Machine-learning estimates, not calculations

{"compound": "monoclinic HfO2", "system": "Fe–S defect pair (Fe_Hf–S_O)", "method": "estimated HSE06", "remark": "shallow levels aren't counted", "charge-state transition level (+/2+) under the CBM [eV]": 3.75}
{"compound": "zircon-type HfSiO4", "system": "C–H defect pair (C_Si–H_i)", "method": "ML-estimated HSE06", "remark": "shallow levels aren't counted", "charge-state transition level (+/2+) under the CBM [eV]": 7.21}